Estimated by a model fitted to DFT

[surrogate HSE06] baddeleyite-type HfO2, As_Hf substitution next to a zirconium atom occupying a hafnium site: binding energy of the complex formed via As_Hf(+1) + Zr_Hf(0) → As_Hf–Zr_Hf(+1) = 0.04 eV